# Neural-network predictions

## AlP(001) covered by AuZn
ML-r2SCAN results
interface energy: 0.74 J/m²

## BeTe(110) covered by Pb
ML-r2SCAN results
interface energy: 0.36 J/m²

## Si(100) covered by TiFe2
ML-r2SCAN results
interface energy: 1.82 J/m²

## WSi2 on 6H-SiC(0001)
ML-r2SCAN results
interface energy: 2.44 J/m²